Surrogate-model predictions

With surrogate r2SCAN+rVV10, we obtain for Im-3m Nb(110) on Immm Na2PtO2(010) (remark: this method failed a lab check: work of separation) a work of separation of 1.7 J/m².

Calculations on hexagonal Y₅Si₃ (0001)/hexagonal MoSe₂ (0001) with surrogate r2SCAN+rVV10 (remark: this method failed a lab check: work of separation) yield a work of separation of 1.1 J/m².